Surrogate-model predictions for known or invented materials:

Crystal, Symmetry, Functional, Interband part of Im ε(ω) at a photon energy of 1.25 eV
Ir5Ta4Hf21Sr6, P-6m2, ML-r2SCAN meta-GGA, 28.1
Mg6CrPt, R-3m, ML-r2SCAN meta-GGA, 29.0